Machine-learning estimates for possibly hypothetical materials.

[ML-HSE06] melt-quenched amorphous Y2O3–SiO2–MgO (28.2 mol% Y2O3, 48.7 mol% SiO2, 23.1 mol% MgO) (remark: a learned potential made the glass): estimated electronic gap counting tail states = 5.5 eV
[ML-HSE06] amorphous Se16Ge84 (remark: a learned potential made the glass): estimated energy gap excluding band tails = 1.5 eV